Surrogate-model predictions for real and hypothetical materials (not first-principles results):

| compound | symmetry | functional | remark | result |
|---|---|---|---|---|
| junction between Ag0.5Na0.5TaO3 and BiGaO3, pseudomorphic on PbTiO3(001) | - | an ML model of a dielectric-dependent hybrid with spin–orbit coupling | this method failed a lab check | conduction band discontinuity ΔEc (positive if higher in BiGaO3) 0.12 eV |
| K4Ba3SrC6O18 | Pccn | ML-r²SCAN | - | electronic dielectric constant 2.60 |